# Properties predicted by machine learning for known or invented materials

With ML-DFT-r2SCAN, we obtain for SnNi2As2 [I4/mmm] an elastic tensor component C12 of 81 GPa.
With ML-DFT-r2SCAN, we obtain for LaPt₃ [Pm-3m] an elastic tensor component C12 of 132 GPa.
With ML-DFT-r2SCAN, we obtain for V₅MnRu₄ [P4/mmm] an elastic tensor component C12 of 126 GPa.
With ML-DFT-r2SCAN, we obtain for Sr2RhPd3Zr4 [P-4m2] an elastic tensor component C12 of 70 GPa.
With ML-DFT-r2SCAN, we obtain for La2Ir3Pt [R-3m] an elastic tensor component C12 of 138 GPa.
With ML-DFT-r2SCAN, we obtain for TaTi₇Al₄In₄ [I4/mcm] an elastic tensor component C12 of 73 GPa.
With ML-DFT-r2SCAN, we obtain for Zr₂CoC [R-3m] an elastic tensor component C12 of 86 GPa.
With ML-r2SCAN+U, we obtain for AgCaNi2F8 [C2/m] an elastic tensor component C12 of 42 GPa.
With ML-DFT-r2SCAN, we obtain for SrHf2Sc [Cmcm] an elastic tensor component C12 of 22 GPa.
Calculations on RuSeO [Pmma] with ML-DFT-r2SCAN yield an elastic tensor component C12 of 99 GPa.
With ML-r2SCAN+rVV10, we obtain for LaY₄Te₅ [Immm] an elastic tensor component C12 of 20 GPa.
With ML-DFT-r2SCAN, we obtain for MnNi₃Zn₂ [P-3m1] an elastic tensor component C12 of 115 GPa.